Predictions of a model fitted to DFT for possibly hypothetical materials (not calculations)

ML-r²SCAN run on ytterbium cerium yttrium hydride (Yb3CeY2H14) (P2/m, monoclinic) finished: rigidity modulus = 46 GPa
ML-r²SCAN run on dysprosium nickel gallium selenide (Dy3NiGaSe7) (P6_3, hexagonal) (remark: without LO-TO splitting) finished: highest-frequency Γ mode without LO–TO splitting = 274 cm⁻¹